## LiSr3SbO6 [R-3c], (01-18) facet, from the bulk band edges
ML-r²SCAN results
VBM depth below vacuum: 4.15 eV

## BiZnVO5 [P2_1/c], (010) facet, from the bulk band edges
ML-r²SCAN results
VBM depth below vacuum: 7.66 eV

## Sc15Ta16SbO64 [C2], (100) facet, from the bulk band edges
ML-r²SCAN results
VBM depth below vacuum: 5.58 eV

## YB3O6 [Ibam], (021) surface, from the bulk band edges
ML-r²SCAN results
VBM depth below vacuum: 7.52 eV

## Rb6V2O7(O2) [P21], (100) surface, from the bulk band edges
ML-HSE06 results
VBM depth below vacuum: 4.43 eV

## NaS3O8 [C2/m], (001) surface, from the bulk band edges
ML-HSE06 results
VBM depth below vacuum: 8.01 eV

## YCuS2 [P-6], (12-31) facet, from the bulk band edges
ML-r²SCAN results
VBM depth below vacuum: 5.17 eV

## Ba2CaTeO6 [Fm-3m], (100) facet, from the bulk band edges
ML-r²SCAN results
VBM depth below vacuum: 4.85 eV

## Tl6Cu8Sn5O17 [Pna21], (011) surface, from the bulk band edges
ML-r2SCAN+rVV10 results
VBM depth below vacuum: 4.76 eV

## Ho3CuSnS7 [P63], (10-11) surface, from the bulk band edges
ML-r2SCAN+rVV10 results
remark: 4f levels left out
VBM depth below vacuum: 5.73 eV

## BrOF3 [P212121], (001) surface, from the bulk band edges
ML-r2SCAN+rVV10 results
VBM depth below vacuum: 9.02 eV

## C12H14O2 [P-1], (120) surface, from the bulk band edges
ML-r²SCAN results
VBM depth below vacuum: 5.57 eV

## Ag2ZnSiO4 [I-4], (110) surface, from the bulk band edges
ML-HSE06 results
VBM depth below vacuum: 7.02 eV

## LiAlF4 [Cmcm], (100) surface, from the bulk band edges
ML-r²SCAN results
VBM depth below vacuum: 9.90 eV

## ordered Ge0.25Si0.75 [P-6m2], (11-22) facet, from the bulk band edges
ML-r²SCAN results
VBM depth below vacuum: 4.93 eV

## RbGdTe2 [R-3m], (02-21) surface, from the bulk band edges
ML-HSE06 results
VBM depth below vacuum: 4.56 eV